NbTl₂Sb₂As₂O₁₄ (R3̄, #148) | ML-r2SCAN | effective mass (holes): 2.3 m₀
Eu/3C-SiC(001) Schottky contact | ML-r2SCAN | interfacial energy σ: 1.0 J/m²
CaAgAu2Al2 (P-3m1) | ML-r2SCAN | free-carrier plasma frequency: 6.0 eV
Rb2Na16Sr (R3m) | ML-r2SCAN+rVV10 | formation enthalpy: 0.0 eV atom⁻¹
amorphous Nb67Ti28Si5 oxide | ML-r2SCAN+rVV10 (remark: a learned potential made the glass) | elastic modulus: 78 GPa
P4/nmm ThOSe(001) on Pm-3m KMgF3(110) | ML-r2SCAN+rVV10 with HSE06 band edges | valence band offset (film relative to the substrate): 5.0 eV
NbCuCo (Pnma, #62) | ML-r2SCAN, quasi-harmonic to first order | r²SCAN orientation-averaged coefficient of linear thermal expansion at room temperature: 9 ×10⁻⁶ K⁻¹
CdLa4ON4 (I4/m) | ML-r2SCAN | effective mass (holes): 1.0 m₀
a-Te₀.₅₇Se₀.₄₃ | ML-r2SCAN+rVV10 (remark: a learned potential made the glass) | energy of formation from the elements: 0.1 eV atom⁻¹
KAl(SeO4)2 (P-3) | ML-r2SCAN | formation enthalpy: -1.5 eV atom⁻¹
β-Al₀.₂₅In₀.₂₅Ga₁.₅O₃/β-(In₀.₂₅Ga₀.₇₅)₂O₃ interface (substrate: β-Ga₂O₃(2̄01)) | an ML model of a dielectric-dependent hybrid with spin–orbit coupling (remark: this method failed a lab check) | conduction band offset (second layer relative to the first layer): -0.3 eV
InGaAs (In content 43.75%)/Al₀.₁₂₅Ga₀.₈₇₅As₀.₀₆₂₅Sb₀.₉₃₇₅ interface (substrate: GaAs₀.₀₆₂₅Sb₀.₉₃₇₅(001)) | ML-HSE06 with spin–orbit coupling (remark: this method failed a lab check) | valence band offset (first layer relative to the second layer): -0.3 eV
ordered CdTe₀.₂₅Se₀.₇₅ (R3m, #160), antisite tellurium on the cadmium sublattice | ML-DD-RSH-CAM (remark: further charges may be stable) | transition level ε(0/-1) measured from the VBM: 1.3 eV
amorphous Ti0.8Zn0.2O1.8 on 4H-SiC | ML-r2SCAN with hybrid band edges (remark: a learned potential made the glass; this method failed a lab check) | ΔEc (insulator relative to the semiconductor): -0.3 eV
Cr₃Ir₄ (I4/mmm, #139), (1 0 1) face | ML-r2SCAN | work function: 4.4 eV
amorphous Te31Se69 | an ML model of a learned potential | mass density ρm: 4.7 g/cc